Neural-network predictions for possibly hypothetical materials (not calculations)

According to ML-r²SCAN, orthorhombic Sc3PtN (Pnma) has a C12 of 93 GPa.
At the ML-r²SCAN level, tetragonal Cu5CdP (P4/mmm) shows a C12 of 86 GPa.
According to ML-r²SCAN, monoclinic BaPdSi4 (C2/m) has a C12 of 49 GPa.
At the ML-r²SCAN level, tetragonal Ba2ScSi3As4 (P-4m2) shows a C12 of 41 GPa.